Output of a DFT surrogate for real and hypothetical materials (not simulated directly):

## ScNbO₄(010) with a Ga₂Te₅(100) overlayer
ML-r2SCAN+rVV10 results
remark: this method failed a lab check
work per unit area to separate the interface into two free surfaces: 0.28 J m-2